| Formula | Theory | Remark | Young's modulus [GPa] |
|---|---|---|---|
| amorphous Hf45Zr38Mg11Sr6 oxynitride with 6% N | ML-r2SCAN+rVV10 | a learned potential made the glass | 136 |